Here we consider Sn0.95Pb0.05, which has an ML-estimated shear modulus of 17.2 gigapascals.
We note that Ba0.1Sr0.9Sm2Al2O7 has an ML-estimated shear modulus of 104 gigapascals.
Meanwhile, the ML-estimated modulus of rigidity of C5H2AgO4 is 8.8 GPa.
Specification: ML-estimated shear modulus μ of Hf3AlB2, 120 GPa